Surrogate-model predictions for real and hypothetical materials (not calculations).

When amorphous La52Fe48 oxynitride with 10% N is calculated with ML-r2SCAN with HSE06's shift (remark: a learned potential made the glass; this method failed a lab check), the predicted Tauc gap is 3.73 eV.
We ran ML-r2SCAN+rVV10 on a BaS3 (100)/CdZnTe2 (112) [zincblende (110)] junction (remark: this method failed a lab check) and found that its work of separation is 0.53 J/m².
We ran ML-r2SCAN with HSE06 band edges on TiSi on top of CdS (10-10) (remark: this method failed a lab check) and found that its electron barrier is 0.15 eV.
We ran ML-r2SCAN on KZnF3 in Pm-3m, #221 (at 300 K) and found that its isotopically pure lattice thermal conductivity is 3.17 W/(m K).